Predictions of a model fitted to DFT for possibly hypothetical materials (not calculations)

crystal; symmetry; theory; result
Ba₃TaAs₃O; Pnma; ML-r2SCAN+rVV10; hole DOS effective mass 1.84 m0
YZr₂AlSn₄Au₈; P1; ML-DFT-r2SCAN; atomisation energy per atom including spin-orbit effects 4.23 eV atom⁻¹
Co₄Ge₃; Im3̄m; ML-DFT-r2SCAN; net magnetization 0.139 μ_B/atom
Ac₂Ge₂O₇; P1; ML-DFT-r2SCAN; C12 71 GPa